- Al(111) on a HfSi(111) (FeB type) substrate: ML-r²SCAN+rVV10 (remark: this method failed a lab check) work of interfacial separation per unit area 2.38 J m-2